{"compound": "Hf2Ni2InBi", "space_group": "I-42d", "method": "ML-r²SCAN", "second-order elastic constant C11 [GPa]": 239}